Estimates for ideal, clean interfaces

Crystal, Theory, Remark, Work of separation [J/m^2]
PtGe(011) [Pnma] grown on Mg2PN3(100) [Cmc21], surrogate r²SCAN+rVV10, this method failed a lab check: work of separation, 1.25
YGe3(010) [Cmcm] grown on CuAlSe2(110) [I-42d], surrogate r²SCAN+rVV10, this method failed a lab check: work of separation, 1.4